Estimates, from a fitted model

# ML-estimated electrical resistivity [μΩ cm]; ML-estimated enthalpy of formation from the elements [eV per atom]; ML-estimated Debye temperature [K]
Y3Ni2B1.3Ga0.7N2.92 (I4/mmm): 66 -1.2 417
LuOs3Si2: 141 -0.54 323
AlCu2: 6.2 -0.21 375
Y2CdGe2: 58 -0.79 324
CeSi3SnPt: 68 -0.67 316
Ir2Ru: 7.1 -0.02 457
PrNi2B2Si: 47.2 -0.59 466
YSnZn2: 26.0 -0.54 310
Tm0.3Y0.7 (Im-3m): 89 -0.06 209
Ti0.01Hf0.99P2: 106 -1.0 446
LaRh6P4: 96 -0.9 360
EuPdSi3: 55 -0.64 341
Cu6Si5: 17.1 -0.05 419
Mn0.0485V0.9215Sb2 (I4/mcm): 121 -0.17 251
ScAu5 (P6/mmm): 16.0 -0.40 200
NdGa6Sn6: 49.6 -0.21 231
PrRh2B2: 47.6 -0.70 326
CePt2Tl (I4/mmm): 52 -0.76 172
CaCr2Ge2: 173 -0.36 331
Ti3GaC2 (P63/mmc): 33.0 -0.9 700
Ba3Ni4Si13: 37.0 -0.39 430
Zr2Te2P: 85 -1.3 230
CePtIn3.6Fe0.4: 52 -0.59 210
PrPd2B2C: 85 -0.55 376
Mn2V3N: 71 -0.55 508
Sc1.92Mg0.08Ga: 161 -0.58 352
PdGe12: 47.6 -0.05 311
TmB2Pt3 (P6/mmm): 54 -0.65 305
DyMn2Ge2: 124 -0.55 335
PrRu4Ga12: 147 -0.42 327
Nb3P: 110 -0.69 377
IrP: 73 -0.60 344